# Learned estimates of DFT results for possibly hypothetical materials

ML-DFT (r2SCAN) predicts that Na3In3SnO8 (No. 166) has an estimated band gap Eg of 2.83 eV.

ML-r2SCAN+U+rVV10 gives NiPuCl6 (P-31m) an effective mass (holes) of 4.8 mₑ.

ML-r2SCAN+rVV10 gives monolayer ZrS2 on RuAl(110) an ideal work of separation (unrelaxed) of 1.99 J m⁻².

ML-DD-RSH-CAM predicts that Sb on Ge's site in Na2GeS3 (Cmc21) (remark: further charges may be stable) has a (+/0) charge transition level above the VBM of 2.36 eV.

an ML model of the study of adsorption in HSE06+D4 (starting from r2SCAN+rVV10's structures) gives the (11-20) surface of BeCr4Sb4S (R3m) an energy of adsorption of oxygen from D4-corrected HSE06 of -0.77 eV.

ML-r2SCAN+rVV10 with HSE06 band edges gives trigonal PdTe2(0001) deposited on orthorhombic Sr3GeO(100) (remark: this method failed a lab check) an Ec − EF at the interface of 0.81 eV.

ML-DFT (r2SCAN) gives the (0001) surface of BaPdAu (P-6m2) a surface energy per unit area of 0.79 J m⁻².

ML-DFT (r2SCAN) predicts that neutral V_C in C4Ni5In10 (No. 166) (C-rich) has a ΔEf of 0.32 eV.

ML-DFT (r2SCAN) gives CaAl2C2 (No. 139) an optical dielectric constant calculated with r2SCAN of 8.1.

ML-r2SCAN, quasi-harmonic to first order gives Al3V8Ga3 (I4/mmm) a r²SCAN orientation-averaged coefficient of linear thermal expansion at 300 K of 10.5 ppm/K.

ML-r2SCAN+rVV10 predicts that BaNa4Mg3Ga2Cl14 (P-1) has a me* of 1.34 mₑ.

ML-DFT (r2SCAN) gives NaZn4Sb3 (No. 194) a plasma frequency ωp of 0.81 eV.